Estimates for ideal, clean interfaces

ML-predicted r2SCAN+rVV10 predicts that Co₂FeAl(100) deposited on Ba₂ZrS₄(001) (remark: this method failed a lab check: work of separation) has an interfacial work of separation of 1.43 J m-2.

ML-predicted r2SCAN+rVV10 gives Im-3m W(100) on Pm-3m TbMg(100) an interfacial work of separation of 3.49 J m-2.

ML-predicted r2SCAN+rVV10 predicts that HfN(100) deposited on GdInO₃(101̄0) (remark: this method failed a lab check: work of separation) has an interfacial work of separation of 2.35 J m-2.

ML-predicted r2SCAN+rVV10 gives CdZnTe₂(112) [zincblende (110)] deposited on SnSe(100) [Pnma] an interfacial work of separation of 0.26 J m-2.

ML-predicted r2SCAN+rVV10 predicts that Imm2 Cu2GeTe3(121) on I-42m Cu2CdGeTe4(110) (remark: this method failed a lab check: work of separation) has an interfacial work of separation of 0.75 J m-2.

ML-predicted r2SCAN+rVV10 predicts that GeSe(001) deposited on hexagonal BN(0001) has an interfacial work of separation of 0.19 J m-2.

ML-predicted r2SCAN+rVV10 predicts that La₂BiO₂(103) deposited on Ta₂AlC(0001) has an interfacial work of separation of 2.35 J m-2.

ML-predicted r2SCAN+rVV10 gives Pnma Co2Si(100) on Pm-3m TbHg(110) an interfacial work of separation of 3.47 J m-2.

ML-predicted r2SCAN+rVV10 predicts that Pbam Pb3O4(100) on Pa-3 MgTe2(110) has an interfacial work of separation of 0.71 J m-2.

ML-predicted r2SCAN+rVV10 predicts that Ni₃B(010) deposited on PrB₆(111) has an interfacial work of separation of 3.56 J m-2.

ML-predicted r2SCAN+rVV10 gives Fm-3m Cu(111) on F-43m YNiBi(110) (remark: this method failed a lab check: work of separation) an interfacial work of separation of 2.24 J m-2.

ML-predicted r2SCAN+rVV10 predicts that Er(101̄1) deposited on MgB₂(101̄0) has an interfacial work of separation of 4.44 J m-2.